Learned estimates of DFT results for possibly hypothetical materials:

crystal  symmetry  functional  elastic constant (C12) [GPa]
CoAlS₂  I2₁2₁2₁, #24  ML-r²SCAN  57
ScMoPdAg  F4̄3m, #216  ML-r²SCAN  120
gamma-Sr₂GeSe₄  -  ML-r2SCAN+rVV10  20
Mn6Rh5Pd  Cmmm  ML-r²SCAN  105